compound  symmetry  system  functional  remark  result
amorphous Si77Be23 oxynitride with 22% N  -  -  ML-r²SCAN  a learned potential made the glass  formation energy -2.45 eV/atom
InF3(0001) covered by TiSi2(010) [Cmcm]  -  -  ML-r2SCAN+rVV10 with HSE06 band edges  this method failed a lab check  electron barrier 0.32 eV
HfMn3Nb4C7  P1, triclinic  -  ML-r²SCAN  -  phonon-limited resistivity at 300 K 91 μΩ cm
ZnSe(110)/CuGaS2(110) interface  -  -  ML-r2SCAN+rVV10  this method failed a lab check  work of separation 0.93 J/m²
Ni2C3  Ia-3, cubic  -  ML-r2SCAN+U  -  bulk modulus 227 GPa
RbCl(100)/NaMgAs(101) heterostructure  -  -  ML-r2SCAN+rVV10 with HSE06 band edges  -  valence offset (film less substrate) -4.16 eV
crystalline Al3TiN4 gate electrode on a-ZrO2  -  -  ML-r²SCAN  a learned potential made the glass; this method failed a lab check  effective work function 3.54 eV
face-centered cubic gold  -  dilute Mn dopant  ML-r²SCAN  -  heat of solution from its element -0.88 eV
Sc12Al7Si4PdPtAu7  P2/m  (10-1) surface  ML-r²SCAN  -  adsorption energy of N by r2SCAN -1.93 eV
InSBr  Cm  -  ML-r2SCAN+rVV10, quasi-harmonic to first order  -  mean linear thermal expansion at 300 K by r2SCAN 18.8 10⁻⁶/K
CaMg2Bi6Te12  P-3m1, trigonal  -  an ML model of an optimally tuned hybrid with spin-orbit coupling  -  estimated band gap 0.69 eV
disodium hexachloropalladate  Fm-3m, cubic  -  ML-r2SCAN+rVV10  -  hole mass 2.18 m_e
film of Ta5Sb4 on Si(001), with Ti segregated at the interface  -  -  ML-r²SCAN  -  interface energy 0.88 J/m²
RuRhB  I4mm, tetragonal  -  ML-r²SCAN  -  estimated band gap 0.00 eV
In0.5625Ga0.4375As0.25P0.75–AlAs heterointerface on a (110) InP substrate  -  -  ML-HSE06+SOC  this method failed a lab check  hole barrier from the first layer into the second 0.17 eV
PbSnO3–Bi0.5La0.5ScO3 heterointerface on a (001) KTaO3 substrate  -  -  an ML model of a dielectric-dependent hybrid+SOC  this method failed a lab check  hole barrier from the first layer into the second -0.29 eV